compound  method  remark  modulus of elasticity in tension [GPa]
amorphous Ga–As–Se–S (6 at.% Ga, 17 at.% As, 66 at.% Se and 11 at.% S)  ML-r²SCAN+rVV10  a learned potential made the glass  14.7
amorphous lanthanum boron oxide (La<sub>0.94</sub>B<sub>0.06</sub>O<sub>1.5</sub>)  ML-r²SCAN+rVV10  a learned potential made the glass  76
amorphous Ta76Al14Ba10 oxide  ML-r²SCAN+rVV10  a learned potential made the glass  86
amorphous Si64Hf36 oxynitride with 20% N  ML-r²SCAN+rVV10  a learned potential made the glass  109
amorphous NbTiGeO<sub>x</sub> (Nb:Ti:Ge = 51:32:17)  ML-r²SCAN+rVV10  a learned potential made the glass  78
amorphous Fe82B11Hf4Cr3  ML-r2SCAN  a learned potential made the glass; the modulus is about 15% above a fully relaxed glass's  150
amorphous Ge–As–Sb–Te (26 at.% Ge, 28 at.% As, 7 at.% Sb and 39 at.% Te)  ML-r²SCAN+rVV10  a learned potential made the glass  26.4
amorphous SiCaYO<sub>x</sub> (Si:Ca:Y = 77:14:9)  ML-r²SCAN+rVV10  a learned potential made the glass  69
amorphous Sn–Ge–Te–S (19 at.% Sn, 34 at.% Ge, 17 at.% Te and 30 at.% S)  ML-r²SCAN+rVV10  a learned potential made the glass  32.1
amorphous N78Mo16Hf6 oxynitride with 23% N  ML-r²SCAN+rVV10  a learned potential made the glass  40.9
amorphous boron gallium aluminum oxide (Ga/(B+Ga+Al) = 0.25, Al/(B+Ga+Al) = 0.12)  ML-r²SCAN+rVV10  a learned potential made the glass  55
amorphous GeGaInO<sub>x</sub> (Ge:Ga:In = 49:33:18)  ML-r²SCAN+rVV10  a learned potential made the glass  85
amorphous In–Ge–Te (12 at.% In, 46 at.% Ge and 42 at.% Te)  ML-r²SCAN+rVV10  a learned potential made the glass  36.5
amorphous TiSiTaO<sub>x</sub> (Ti:Si:Ta = 62:29:9)  ML-r²SCAN+rVV10  a learned potential made the glass  91
amorphous YHfTaKO<sub>x</sub> (Y:Hf:Ta:K = 34:31:30:5)  ML-r²SCAN+rVV10  a learned potential made the glass  113
amorphous Sb–Se–S (25 at.% Sb, 51 at.% Se and 24 at.% S)  ML-r²SCAN+rVV10  a learned potential made the glass  17.4
amorphous Si41Ni28Ti25Ta6 oxide  ML-r²SCAN+rVV10  a learned potential made the glass  80
amorphous Bi–Sb–Te–Se (17 at.% Bi, 19 at.% Sb, 53 at.% Te and 11 at.% Se)  ML-r²SCAN+rVV10  a learned potential made the glass  21.2
amorphous InWGaO<sub>x</sub> (In:W:Ga = 83:9:8)  ML-r²SCAN+rVV10  a learned potential made the glass  101
amorphous Si–B–Se (12 at.% Si, 27 at.% B and 61 at.% Se)  ML-r2SCAN  a learned potential made the glass; the modulus is about 15% above a fully relaxed glass's  19.9
W–Ta–Ir glass (57 at.% W, 34 at.% Ta and 9 at.% Ir)  ML-r2SCAN  a learned potential made the glass; the modulus is about 15% above a fully relaxed glass's  200
amorphous HfLaSiTiO<sub>x</sub> (Hf:La:Si:Ti = 45:21:21:13)  ML-r²SCAN+rVV10  a learned potential made the glass  105
amorphous Si56Ge22Nb17Ga5 oxide  ML-r²SCAN+rVV10  a learned potential made the glass  55
amorphous Sn53In29Zn18 oxide  ML-r²SCAN+rVV10  a learned potential made the glass  118
Ni–Y–B glass (49 at.% Ni, 32 at.% Y and 19 at.% B)  ML-r2SCAN  a learned potential made the glass; the modulus is about 15% above a fully relaxed glass's  77
amorphous Zn39Ge35Sn26 oxide  ML-r²SCAN+rVV10  a learned potential made the glass  93
amorphous Ta–B–P (3 at.% Ta, 18 at.% B and 79 at.% P)  ML-r2SCAN  a learned potential made the glass; the modulus is about 15% above a fully relaxed glass's  68
Fe–Ni–Si–P glass (79 at.% Fe, 4 at.% Ni, 10 at.% Si and 7 at.% P)  ML-r2SCAN  a learned potential made the glass; the modulus is about 15% above a fully relaxed glass's  149
amorphous InZnSiGeO<sub>x</sub> (In:Zn:Si:Ge = 40:36:16:8)  ML-r²SCAN+rVV10  a learned potential made the glass  93
amorphous tin zirconium germanium oxide (Zr/(Sn+Zr+Ge) = 0.3, Ge/(Sn+Zr+Ge) = 0.23)  ML-r²SCAN+rVV10  a learned potential made the glass  115
amorphous Ni–Si (47 at.% Ni and 53 at.% Si)  ML-r2SCAN  a learned potential made the glass; the modulus is about 15% above a fully relaxed glass's  151
amorphous SiSrMgO<sub>x</sub> (Si:Sr:Mg = 82:10:8)  ML-r²SCAN+rVV10  a learned potential made the glass  66